At the ML model of a learned potential level, 43.3Al2O3·33.3SiO2·14.2Y2O3·9.2Sc2O3 glass shows a density ρ of 3.32 g/cc. According to an ML model of a learned potential, amorphous Si72Sc28 oxynitride with 40% N has a density ρ of 2.96 g/cc. According to an ML model of a learned potential, Ge10Si6As36Sb48 glass has a density ρ of 5.36 g/cc. According to an ML model of a learned potential, Ta0.44Si0.37La0.19O1.062N0.708 glass has a density ρ of 6.07 g/cc. At the ML model of a learned potential level, 74GeO2·26SrO glass shows a density ρ of 3.80 g/cc. At the ML model of a learned potential level, Sc0.68Si0.32O1.423N0.158 glass shows a density ρ of 3.43 g/cc. According to an ML model of a learned potential, 81SiO2·19La2O3 glass has a density ρ of 3.63 g/cc. According to an ML model of a learned potential, Ga18As21S61 glass has a density ρ of 3.11 g/cc. At the ML model of a learned potential level, Ge5Sb11Se84 glass shows a density ρ of 4.42 g/cc. At the ML model of a learned potential level, Ge0.62Al0.19Y0.19O1.25N0.373 glass shows a density ρ of 4.09 g/cc. According to an ML model of a learned potential, 63SiO2·17.8La2O3·15.1Sc2O3·4.1Al2O3 glass has a density ρ of 3.86 g/cc. At the ML model of a learned potential level, 44.2SrO·39.5SiO2·9.9La2O3·6.4Sc2O3 glass shows a density ρ of 4.17 g/cc. At the ML model of a learned potential level, amorphous As58Al40Y2 oxide shows a density ρ of 3.32 g/cc. At the ML model of a learned potential level, Ta0.59Si0.22Y0.19O1.364N0.557 glass shows a density ρ of 6.09 g/cc. At the ML model of a learned potential level, amorphous Al57Sb32Ti11 oxide shows a density ρ of 3.83 g/cc. According to an ML model of a learned potential, Y0.5Si0.46Ti0.04O1.361N0.259 glass has a density ρ of 4.04 g/cc. According to an ML model of a learned potential, amorphous Sb78Mg11Y11 oxynitride with 23% N has a density ρ of 5.06 g/cc. According to an ML model of a learned potential, As40Sb47S13 glass has a density ρ of 5.35 g/cc. According to an ML model of a learned potential, Ge7As9Te41Se35S8 glass has a density ρ of 4.76 g/cc. At the ML model of a learned potential level, Mg0.51Si0.49O1.121N0.246 glass shows a density ρ of 2.74 g/cc. At the ML model of a learned potential level, Si0.86Sr0.1Ta0.04O1.62N0.2 glass shows a density ρ of 2.79 g/cc. According to an ML model of a learned potential, 47.3TiO2·21.2Al2O3·31.5SiO2 glass has a density ρ of 3.13 g/cc. According to an ML model of a learned potential, Ga6Ge11As38S45 glass has a density ρ of 3.46 g/cc. According to an ML model of a learned potential, amorphous Si88Ti7Al5 oxide has a density ρ of 2.19 g/cc.